Output of a DFT surrogate for materials that may not exist (not simulated directly).

Task: estimate the ML-r²SCAN result for hexagonal YHo2GePt9S2 in P63/mmc.
Answer: elastic constant (C13) 120 GPa

Task: estimate the ML-r²SCAN+rVV10 result for Sc5AlTe4 in Pm.
Answer: elastic constant (C13) 42 GPa

Task: estimate the ML-r²SCAN result for rhombohedral Nd(HGeO2)3 in R3m.
Answer: elastic constant (C13) 37 GPa

Q: What does ML-r²SCAN+rVV10 give for orthorhombic Sc4Al3Se in Cmmm?
A: The elastic constant (C13) is 61 GPa.

Task: estimate the ML-r²SCAN result for Y2Pt2Al in C2/c.
Answer: elastic constant (C13) 90 GPa

Task: estimate the ML-r²SCAN result for YInNi2Ga2 in P-3m1.
Answer: elastic constant (C13) 67 GPa

Q: What does ML-r²SCAN give for triclinic BaAl4Zn4As4S5 in P-1?
A: The elastic constant (C13) is 34 GPa.

Task: estimate the ML-r²SCAN result for orthorhombic Ho(SeO3)Cl in Pnma.
Answer: elastic constant (C13) 29 GPa

Q: What does ML-r²SCAN give for monoclinic V4W4Mo3 in C2/m?
A: The elastic constant (C13) is 188 GPa.

Q: What does ML-r²SCAN give for trigonal Ra3Ti4Ge8N9 in P-3m1?
A: The elastic constant (C13) is 32 GPa.

Task: estimate the ML-r²SCAN result for YTi2Ge2 in P4/nmm.
Answer: elastic constant (C13) 63 GPa

Q: What does ML-r²SCAN give for La2Fe6AgIr3 in R-3m?
A: The elastic constant (C13) is 86 GPa.

Task: estimate the ML-r²SCAN result for orthorhombic LaMgGaAl2 in Imm2.
Answer: elastic constant (C13) 45 GPa

Task: estimate the ML-r²SCAN result for rhombohedral Al2Zn3Ge9 in R3m.
Answer: elastic constant (C13) 32 GPa

Q: What does ML-r²SCAN give for orthorhombic TaAl3MoRh3 in Pmm2?
A: The elastic constant (C13) is 146 GPa.

Q: What does ML-r²SCAN give for hexagonal CaPd2Cu3 in P6/mmm?
A: The elastic constant (C13) is 81 GPa.

Q: What does ML-r²SCAN+rVV10 and r²SCAN give for rhombohedral Bi2As2Te3Se3 in R3m?
A: The elastic constant (C13) is 18 GPa.

Task: estimate the ML-r²SCAN result for hexagonal Y9Mg16U3S24O8 in P-6m2.
Answer: elastic constant (C13) 52 GPa

Task: estimate the ML-r²SCAN result for hexagonal BaCaPd2 in P-6m2.
Answer: elastic constant (C13) 26 GPa

Q: What does ML-r²SCAN give for tetragonal ZnInGaS4 in I-4?
A: The elastic constant (C13) is 36 GPa.

Q: What does ML-r²SCAN+rVV10 give for triclinic YbNa2F6 in P-1?
A: The elastic constant (C13) is 39 GPa.

Q: What does ML-r²SCAN give for RbLaMo2O8 in C2/m?
A: The elastic constant (C13) is 33 GPa.

Task: estimate the ML-r²SCAN result for rhombohedral Ca2GaSbO6 in R3.
Answer: elastic constant (C13) 91 GPa

Task: estimate the ML-r²SCAN result for trigonal CaYMo2Ga2 in P-3m1.
Answer: elastic constant (C13) 39 GPa